{"compound": "MgInSe2", "space_group": "R3m", "method": "ML-r2SCAN+rVV10", "bulk modulus [GPa]": 37.6}
{"compound": "Li3Mn2Ca2IrO8", "space_group": "Cc", "method": "ML-r2SCAN+U", "bulk modulus [GPa]": 113}
{"compound": "InTc4", "space_group": "R-3m", "method": "ML-r2SCAN meta-GGA", "bulk modulus [GPa]": 236}
{"compound": "Ta4NbMo3", "space_group": "Pmmm", "method": "ML-r2SCAN meta-GGA", "bulk modulus [GPa]": 225}
{"compound": "La4Sc3BiO16", "space_group": "P-1", "method": "ML-r2SCAN meta-GGA", "bulk modulus [GPa]": 139}
{"compound": "Ni3Zn2P", "space_group": "R-3m", "method": "ML-r2SCAN+rVV10", "bulk modulus [GPa]": 175}
{"compound": "Pb2AsO6", "space_group": "P4/mmm", "method": "ML-r2SCAN meta-GGA", "bulk modulus [GPa]": 146}
{"compound": "Y3CuSi2Ni", "space_group": "P3", "method": "ML-r2SCAN meta-GGA", "bulk modulus [GPa]": 90}
{"compound": "copper hydroxyfluoride (Cu(OH)F)", "space_group": "P21/c", "method": "ML-r2SCAN+U+rVV10", "bulk modulus [GPa]": 73}
{"compound": "BaYAlTiO6", "space_group": "Cm", "method": "ML-r2SCAN meta-GGA", "bulk modulus [GPa]": 176}
{"compound": "TaMnTe2S2", "space_group": "Amm2", "method": "ML-r2SCAN meta-GGA", "bulk modulus [GPa]": 25.8}
{"compound": "Sr3Mg3W2N8", "space_group": "Fddd", "method": "ML-r2SCAN+rVV10", "bulk modulus [GPa]": 100}
{"compound": "Y8AlInS6", "space_group": "Pm-3m", "method": "ML-r2SCAN+rVV10", "bulk modulus [GPa]": 84}
{"compound": "Mg4CuIrPtSe", "space_group": "I4/mmm", "method": "ML-r2SCAN meta-GGA", "bulk modulus [GPa]": 90}
{"compound": "Ni3TiAl2", "space_group": "P4mm", "method": "ML-r2SCAN meta-GGA", "bulk modulus [GPa]": 173}
{"compound": "Ga4Ni3Pd4Pt5S", "space_group": "Cm", "method": "ML-r2SCAN meta-GGA", "bulk modulus [GPa]": 186}
{"compound": "Tl2GaCrO6", "space_group": "R3", "method": "ML-r2SCAN+U", "bulk modulus [GPa]": 175}
{"compound": "PPbO3", "space_group": "R-3", "method": "ML-r2SCAN meta-GGA", "bulk modulus [GPa]": 32.8}
{"compound": "K4Ga2S", "space_group": "C2/m", "method": "ML-r2SCAN+rVV10", "bulk modulus [GPa]": 13.5}
{"compound": "UMn2Si2", "space_group": "I4/mmm", "method": "ML-r2SCAN meta-GGA", "bulk modulus [GPa]": 98}
{"compound": "La4Mg3", "space_group": "R-3m", "method": "ML-r2SCAN meta-GGA", "bulk modulus [GPa]": 30.4}
{"compound": "Li2NiGe3O8", "space_group": "P4332", "method": "ML-r2SCAN+U", "bulk modulus [GPa]": 149}
{"compound": "BaRaTeSe", "space_group": "R-3m", "method": "ML-r2SCAN+rVV10", "bulk modulus [GPa]": 34.8}
{"compound": "Pb12Pt11SiO36", "space_group": "P4mm", "method": "ML-r2SCAN meta-GGA", "bulk modulus [GPa]": 118}